ML-r²SCAN+rVV10 gives InPS in Pnma a bulk modulus B0 of 32.3 GPa.